Surrogate-model predictions

We ran ML-estimated HSE06 on interstitial Ni and an extra H atom between lattice sites on neighbouring sites in monoclinic HfO2 and found that its complex binding energy, H_i(-1) + Ni_i(-2) → H_i–Ni_i(-3) is 0.05 eV.
We ran surrogate HSE06 on the Ga_Cd-Y_Cd complex in zinc-blende CdTe and found that its binding energy in the neutral charge state is -0.2 eV.
We ran ML-predicted HSE06 on the first-neighbour pair formed by the Cu_i defect and one Si atom in an interstitial position in silicon and found that its binding energy (Fermi level at the conduction band's bottom) is 1.59 eV.
When a complex of Al substituting for Ga and Cl on the N site in α-GaN is calculated with surrogate HSE06, the defect-pair binding energy for Al_Ga(0) + Cl_N(0) → Al_Ga–Cl_N(0) is 0.15 eV.
When C on Si's site next to In on Ge's site in zinc-blende SiGe [F-43m] (an ordered alloy) is calculated with ML-HSE06, the binding energy (positive if they attract) (Fermi level at the conduction band's bottom) is 0.52 eV.
When a complex of Ni substituting for Mo and an Y atom occupying a Mo site in bulk 2H-MoS2 is calculated with estimated HSE06, the binding energy of the pair in charge state -3 is -0.24 eV.
We ran ML-predicted HSE06 on the Al_In-S_P pair in zinc-blende InP and found that its binding energy (positive if they attract) (Al_In(0) + S_P(+1) → Al_In–S_P(+1)) is -0.06 eV.
We ran estimated HSE06 on an As atom occupying an O site next to Sr at an Al site in α-Al2O3 [R-3c] and found that its binding energy (positive if they attract) (between neutral defects) is 2.9 eV.
When a complex of C substituting for Ga and Fe at a site normally held by Ga at nearest-neighbour separation in beta-Ga2O3 is calculated with estimated HSE06, the charge-conserving binding energy for C_Ga(+1) + Fe_Ga(-1) → C_Ga–Fe_Ga(0) is 0.74 eV.
We ran ML-estimated HSE06 on Sn substituting for Si adjacent to one Sc atom in place of a host Si atom in 4H-SiC [P63mc] and found that its binding energy (positive if they attract) (between neutral defects) is -0.05 eV.
When a single C atom replacing O with the P-on-O substitution as its nearest neighbour in α-quartz SiO2 is calculated with ML-estimated HSE06, the fixed-charge binding energy (q = -1) is 2.2 eV.
We ran ML-predicted HSE06 on the Cu_Zn-Cu_i complex in B4 ZnO and found that its binding energy of the +1 complex is 0.41 eV.
We ran surrogate HSE06 on a strontium atom occupying a germanium site beside aluminum replacing a germanium atom in α-quartz GeO2 and found that its charge-conserving binding energy for Al_Ge(0) + Sr_Ge(+1) → Al_Ge–Sr_Ge(+1) is 1.82 eV.
When the Ge_Si-C_i pair in Si2N2O [Cmc21] is calculated with ML-HSE06, the reaction energy gain for Ge_Si(0) + C_i(+2) → Ge_Si–C_i(+2) is 0.25 eV.
When Zr on B's site next to interstitial Mn in bulk hexagonal BN is calculated with estimated HSE06, the pair binding energy (Zr_B(0) + Mn_i(+1) → Zr_B–Mn_i(+1)) is 1.76 eV.
We ran estimated HSE06 on I on N's site next to K on Si's site in β-Si3N4 and found that its binding energy of the pair in charge state +2 is 2.42 eV.
We ran estimated HSE06 on an extra Be atom between lattice sites with substitutional Al on the Ga site as its nearest neighbour in zinc-blende GaAs [F-43m] and found that its binding energy (positive if they attract) (Al_Ga(0) + Be_i(+2) → Al_Ga–Be_i(+2)) is 0.02 eV.
When a nearest-neighbor pair of interstitial Ni and Bi replacing a Ge atom in diamond-cubic Ge [Fd-3m] is calculated with ML-predicted HSE06, the complex binding energy for total charge +1 is -0.1 eV.
When a nearest-neighbor pair of an extra, interstitial Cu atom and C in place of one Ga atom in CuAu-I ordered InGaAs2 [P-4m2] (an ordered alloy) is calculated with ML-HSE06, the binding energy of the complex formed via C_Ga(+1) + Cu_i(+1) + 2 e⁻ → C_Ga–Cu_i(0) is 0.19 eV.
When an interstitial K atom adjacent to the B-on-Sn substitution in alpha-SnO is calculated with surrogate HSE06, the binding energy (positive if they attract) (between neutral defects) is 0.83 eV.
When a Te atom occupying a N site beside an As atom occupying an Al site in wurtzite AlN is calculated with ML-HSE06, the binding energy of the -1 complex is 2.53 eV.
We ran ML-predicted HSE06 on the C_Ca-Y_Ca complex in fluorite CaF2 and found that its binding energy of the +4 complex is -0.54 eV.
We ran ML-HSE06 on a nearest-neighbor pair of In substituting for La and Fe at a La site in hexagonal La2O3 and found that its binding energy (attraction positive) for Fe_La(-1) + In_La(-2) → Fe_La–In_La(-3) is 0.21 eV.
When H at a C site beside Bi replacing a C atom in diamond (C) is calculated with ML-HSE06, the neutral binding energy is 9.04 eV.